Output of a DFT surrogate for materials that may not exist.

When the Pd-Ga-Bi compound Pd2GaBi2 (Ibam, No. 72) is calculated with ML-r²SCAN+rVV10, the ΔHf is -0.28 eV atom⁻¹.
We ran ML-r²SCAN+rVV10 on bilayer HfSiTe (remark: this method failed a lab check) and found that its reversible work of separation per unit interface area is 0.442 J m⁻².
When the W-Fe-Al compound W2FeAl (F-43m, No. 216) is calculated with ML-DFT (r2SCAN), the predicted Eg is 0.00 eV.
When amorphous Si72Al28 oxynitride with 72% N is calculated with ML-r²SCAN+rVV10 (remark: a learned potential made the glass), the energy of formation is -1.62 eV atom⁻¹.
When the Pt (111)–Ta-terminated TaN (10−11) (tungsten carbide structure) interface is calculated with ML-r²SCAN+rVV10 (remark: this method failed a lab check), the interfacial cleavage energy is 5.44 J m⁻².
When amorphous Sb21Si21Te58 is calculated with an ML model of a learned potential, the mass per unit volume is 4.93 g cm⁻³.
When amorphous nickel-zirconium-phosphorus (64 at.% Ni, 24 at.% Zr and 12 at.% P) is calculated with ML-DFT (r2SCAN) (remark: a learned potential made the glass), the energy of formation is -0.51 eV atom⁻¹.
We ran ML-DFT (r2SCAN) on K4Sr4Sc3SbTe12 (P21/c) and found that its high-frequency dielectric constant ε∞ (r2SCAN) is 6.68.